{"formula": "K0.5Na0.5TaO3/LaSc0.25Y0.75O3 on SrTiO3(001)", "xc": "an ML model of a dielectric-dependent hybrid + SOC", "remark": "this method failed a lab check", "hole barrier from the first layer into the second [eV]": -0.23}